Estimated by a model fitted to DFT

monoclinic ZrO2, Mg_Zr-V_Zr complex by surrogate HSE06 → binding energy (positive if they attract) (Fermi level at mid-gap) -1.05 eV
low quartz (SiO2), B_Si-Cr_i pair by ML-HSE06 (remark: shallow levels aren't counted) → transition level above valence band (+1/0) 4.25 eV
litharge-type SnO, Si-on-O substitution next to the Na_Sn substitutional defect by ML-estimated HSE06 → complex binding energy with E_F at the valence band's top 2.73 eV
o-HfO2 in Pca21, Mo_Hf-C_i pair by ML-HSE06 (remark: shallow levels aren't counted) → ε(+6/+5) above the valence band maximum 1.89 eV
wurtzite AlN, Li in place of one Al atom next to interstitial N by ML-HSE06 (remark: shallow levels aren't counted) → (-2/-3) level measured from the valence band maximum 4.35 eV
In0.5Ga0.5As, with In and Ga in alternate (001) planes (the real alloy is mostly random), Cr(i) in the 0 charge state by ML-HSE06 → migration barrier 0.37 eV
2H-MoS2 in P63/mmc, F atom occupying a S site next to a N interstitial by surrogate HSE06 (remark: shallow levels aren't counted) → thermodynamic charge transition level (0/-1) from the valence band 1.13 eV
theta-Al2O3, As at a site normally held by Al and Si substituting for Al on neighbouring sites by surrogate HSE06 (remark: shallow levels aren't counted) → transition level above valence band (+2/+1) 2.67 eV
4H-SiC, interstitial Li immediately neighbouring the B_C substitutional defect by ML-estimated HSE06 → complex binding energy, B_C(-1) + Li_i(+1) → B_C–Li_i(0) 1.03 eV
rutile GeO2 in P42/mnm, La occupying one Ge site directly beside interstitial Cu by estimated HSE06 (remark: shallow levels aren't counted) → transition level above valence band (+1/0) 2.22 eV
β-Si3N4, Sn substituting for Si in the first coordination shell of C on the N sublattice by ML-predicted HSE06 → energy released by the reaction C_N(-1) + Sn_Si(-2) → C_N–Sn_Si(-3) -1.09 eV
ZnTe in F-43m, Al on Zn's site next to Sc on Zn's site by ML-predicted HSE06 → neutral complex dissociation energy 0.78 eV